I4/mmm Pt2Si(101) on Pm-3m LaZn(110); ML-r²SCAN+rVV10; minimum distance across the interface d_min: 2.5 Å
tetragonal SnF₄ (001)/tetragonal Sr₄P₂O (101); ML-r²SCAN+rVV10; minimum distance across the interface d_min: 2.3 Å
Pm-3m KZnF3(100) on I-4 Cu2ZnSnS4(001); ML-r²SCAN+rVV10; minimum distance across the interface d_min: 2.1 Å
ε-GaSe (0001)/orthorhombic ZnGeN₂ (010); ML-r²SCAN+rVV10; minimum distance across the interface d_min: 3.2 Å
P4/mmm TiAl(110) on F-43m GaP(110); ML-r²SCAN+rVV10; minimum distance across the interface d_min: 2.4 Å
tetragonal K₂PtCl₄ (201)/rhombohedral Al₂O₃ (0001); ML-r²SCAN+rVV10; minimum distance across the interface d_min: 2.3 Å
P63/mmc RhTe(10-11) on C2/m Ni3Sn4(001); ML-r²SCAN+rVV10; minimum distance across the interface d_min: 2.5 Å
monoclinic La₂Si₂O₇ (011)/hexagonal MoS₂ (0001); ML-r²SCAN+rVV10; minimum distance across the interface d_min: 3.1 Å
tetragonal BaO₂ (001)/cubic ZnAl₂O₄ (111); ML-r²SCAN+rVV10; minimum distance across the interface d_min: 1.8 Å
cubic Mo₃Si (111)/orthorhombic MgTe₂O₅ (001); ML-r²SCAN+rVV10; minimum distance across the interface d_min: 1.9 Å
P63/mmc InGaO3(11-20) on I-42d CuInSe2(110); ML-r²SCAN+rVV10; minimum distance across the interface d_min: 2.0 Å
cubic IrP₃ (100)/tetragonal Cu₂WS₄ (001); ML-r²SCAN+rVV10; minimum distance across the interface d_min: 2.7 Å
hexagonal WC (11-20)/trigonal BaMg₂Sb₂ (10-11); ML-r²SCAN+rVV10; minimum distance across the interface d_min: 2.2 Å
cubic CoCr₂O₄ (100)/hexagonal WS₂ (0001); ML-r²SCAN+rVV10; minimum distance across the interface d_min: 2.7 Å
Pbcn W2C(010) on P63/mmc Li3As(0001); ML-r²SCAN+rVV10; minimum distance across the interface d_min: 2.0 Å
rhombohedral LiCoO₂ (10-14)/tetragonal Zn₃P₂ (100); ML-r²SCAN+rVV10; minimum distance across the interface d_min: 2.0 Å
R32 Ni3Se2(10-11) on Cmc21 BaMgF4(010); ML-r²SCAN+rVV10; minimum distance across the interface d_min: 2.5 Å
cubic CsF (100)/orthorhombic YFeO₃ (100); ML-r²SCAN+rVV10; minimum distance across the interface d_min: 2.2 Å
orthorhombic ZnSb (100)/orthorhombic Si₂N₂O (010); ML-r²SCAN+rVV10; minimum distance across the interface d_min: 2.0 Å
cubic K₂SiF₆ (111)/cubic GaAs (110); ML-r²SCAN+rVV10; minimum distance across the interface d_min: 3.3 Å
R32 Ni3Se2(10-11) on I-4 BAsO4(100); ML-r²SCAN+rVV10; minimum distance across the interface d_min: 2.1 Å
Im-3m Fe(111) on I4/mmm KAgO(110); ML-r²SCAN+rVV10; minimum distance across the interface d_min: 1.9 Å
hexagonal WN (10-10)/rhombohedral RbTbSe₂ (10-14), lattice match 2; ML-r²SCAN+rVV10; minimum distance across the interface d_min: 2.5 Å
Im-3m V(110) on Pm-3m SrTiO3(100); ML-r²SCAN+rVV10; minimum distance across the interface d_min: 2.0 Å